Crystal, Symmetry, Case, Functional, Remark, Result
orthorhombic KAuO2 (010)/monoclinic NbSe3 (001), -, -, ML-r2SCAN+rVV10, this method failed a lab check, ideal work of separation 0.3 J/m2
GeHfO4S4Sr4, P1, "interstitial Sr (Sr_i), in the growth that favours it most", ML-r2SCAN with HSE06 band edges, further charges may be stable, midgap formation energy 3.6 eV